Rough figures, taken from calculations and perturbed at random.

Result for Cl on C's site in 3C-SiC (F-43m), approximate HSE06 hybrid DFT level, (+/2+) double donor level below the conduction band: 0.4 eV.
In the case of a pair made of a substitutional F impurity at the S site and a substitutional P impurity at the S site in 2H-molybdenum disulfide (P6_3/mmc), the pairing energy for neutral pair from neutral constituents (isolated defects minus complex) from approximate HSE06 hybrid DFT is 1.89 eV.
As for a pair made of a substitutional Ga impurity at the Al site and a substitutional Hf impurity at the Al site in aluminum nitride, the lowest energy found relative to the nearest-neighbour configuration for defects 4.37 Å apart in charge state +1 with approximate r2SCAN meta-GGA comes out at about -0.01 eV.
If approximate r2SCAN (VASP, on a learned potential's structure, coarse mesh) is used for a Σ13(320) grain boundary in Rh with S at interstitial site 1, Si at the roomy substitutional site and P at the tight substitutional site, the resulting segregation energy per point defect is about -1.14 eV.
The approximate r2SCAN meta-GGA value of the E_bind of the vacancy-impurity complex (attractive if > 0) for Al migration by the vacancy mechanism in Ta (Im-3m, bcc, on Ta's site, paired with a vacancy of Ta) is 0.41 eV.
For the pairing energy for neutral pair from neutral constituents (isolated defects minus complex) for a pair made of a substitutional Si dopant and Li in an interstitial position in germanium, the approximate HSE06 hybrid DFT value is about 0.1 eV.
Question: For the arsenic impurity occupying silicon site 1 in plane 3, surrounded by 4 Si, at an amorphous Ti0.50Si0.50 contact on silicon (sample 17), what is the energy of segregation from the bulk in approximate HSE06 + spin-orbit coupling? Answer: about -0.76 eV.
Going by approximate r2SCAN meta-GGA, the pairing energy for (V_O–V_O)^2+ from V_O^0 + V_O^2+ (isolated defects minus complex) for an oxygen divacancy in IGZO (P2/m, ordered alloy) should be 0.73 eV.
With exchange and correlation described by approximate r2SCAN meta-GGA, the Em (3D) for interstitial O diffusion in zinc-blende ZnS (q = 0) is 1.6 eV.
The short answer is that the approximate r2SCAN+rVV10 separation work for W(110) on Si-ended CoSi(111) (FeSi structure) is about 5.10 J m-2.
Note that the approximate dielectric-dependent hybrid + spin-orbit coupling valence band offset ΔEv (positive if lower in KTa0.5Nb0.5O3) for the junction between KTaO3 and KTa0.5Nb0.5O3, strained to KTa0.5Nb0.5O3 (001) is -0.30 eV.
